Machine-learning estimates, not calculations

Within ML-estimated r2SCAN+rVV10, copper(I) iodide (10-10) (P63mc)/barium orthoplumbate (112) (I4/mmm) is found to have an interfacial work of separation of 0.7 J/m².
Within ML-estimated r2SCAN+rVV10, Zr5Te4(110) (I4/m)/La2BiO2(101) (I4/mmm) is found to have an interfacial work of separation of 1 J/m².
palladium diantimonide (100) (Pa-3)/niobium(100) (Im-3m) was studied in ML-estimated r2SCAN+rVV10, where its interfacial work of separation equals 2.9 J/m².
Within ML-estimated r2SCAN+rVV10, P4/mmm PdHg(110) on Pm-3m NdZn(111) is found to have an interfacial work of separation of 2.6 J/m².